According to ML-r2SCAN+rVV10, Ta2Ni5Te2Se2S4 (space group P4/nmm) has an optical reflectivity R at 550 nm of 35.9 %.

According to ML-r2SCAN meta-GGA, CaRh$_2$Mg$_2$ (space group I4/mmm) has an optical reflectivity R at 550 nm of 55.3 %.

According to ML-r2SCAN meta-GGA, AgZn2Ga3 (space group Fddd) has an optical reflectivity R at 550 nm of 78.0 %.

At the ML-r2SCAN meta-GGA level, ordered Sr$_{1.5}$Ca$_{0.5}$Mg (space group P4/mmm) shows an optical reflectivity R at 550 nm of 58.1 %.

At the ML-r2SCAN+U level, MnGe$_2$RuO$_8$ (space group P-3m1) shows an optical reflectivity R at 550 nm of 19.5 %.

At the ML-r2SCAN meta-GGA level, Sc$_2$Pt$_4$IrSn (space group Amm2) shows an optical reflectivity R at 550 nm of 52.3 %.

At the ML-r2SCAN meta-GGA level, Ni5RhSe8 (space group F-43m) shows an optical reflectivity R at 550 nm of 54.8 %.

At the ML-r2SCAN meta-GGA level, Ga5RuIr4 (space group P4/mmm) shows an optical reflectivity R at 550 nm of 46.6 %.

At the ML-r2SCAN meta-GGA level, YTiVPd$_2$ (space group I-4m2) shows an optical reflectivity R at 550 nm of 52.3 %.

According to ML-r2SCAN meta-GGA, ScSbS (space group P2$_1$/m) has an optical reflectivity R at 550 nm of 47.3 %.

At the ML-r2SCAN meta-GGA level, AlNi$_3$SbAs$_2$P$_2$Rh$_3$ (space group Pmc2$_1$) shows an optical reflectivity R at 550 nm of 51.6 %.

According to ML-r2SCAN meta-GGA, SrNiPIrPt$_3$ (space group Pmm2) has an optical reflectivity R at 550 nm of 56.9 %.

According to ML-r2SCAN meta-GGA, Fe$_6$Si$_{10}$Mo$_{15}$W$_4$ (space group I-4m2) has an optical reflectivity R at 550 nm of 57.5 %.

According to ML-r2SCAN meta-GGA, Lu$_8$CGa$_3$Se$_4$ (space group R-3m) has an optical reflectivity R at 550 nm of 37.9 %.

According to ML-r2SCAN meta-GGA, SrZnAl$_3$ (space group P-4n2) has an optical reflectivity R at 550 nm of 59.3 %.

At the ML-r2SCAN meta-GGA level, NiPd4Ag2 (space group Cmmm) shows an optical reflectivity R at 550 nm of 64.1 %.